Estimates, from a fitted model

# ML-estimated low-frequency dielectric constant
Sn2Ce4S4O23: 10
FeTeBr: 11
S1.4Ti0.6P (space group P-62m): 20
Na2Co0.1Cu2.9Ge4O12: 7.7
O15P2Sb2Sr5: 13
CdO11Ta2V2: 19
Mg0.99Zn0.01As2O6: 10
Na1.76Ag0.24MoO4 (space group Fd-3m): 7.4
Ca2CuSi2O6Cl2: 7.1
La0.5Y1.5S3: 17
K1.25Rb0.75PtBr4: 5.5
Te0.98S0.02: 40
Ho2CaO4: 21
Ca0.4Sr1.6H3C2SN3O5: 7.7
LaV2H6NO8: 9
Ca2YTaCe0.0147La0.0013O6.032: 25